Estimates, from a fitted model

For each compound: ML-estimated highest zone-centre phonon frequency [wavenumbers]; ML-estimated thermal conductivity [W/m·K]; ML-estimated melting point [K]; ML-estimated formation enthalpy [eV/atom]; ML-estimated volume per atom [Å^3]
NdK2Br5 179, 0.57, 859, -2.16, 32.9
Hf0.01Zn0.99SiO4 1104, 4.2, 1290, -2.12, 13.70
SrSnF4 [P4/nmm] 461, 1.2, 859, -3.23, 16.07
YHg3I9 200, 0.34, 636, -0.68, 41.6
Gd0.9Ho0.1F1.92 426, 2.1, 1515, -3.81, 15.51
ZrSi12 476, 24, 1294, -0.11, 17.86
Nd2Si2B4O13 1348, 3.6, 1528, -3.19, 10.39
RbLi8AlN4 785, 2.5, 1133, -0.64, 11.30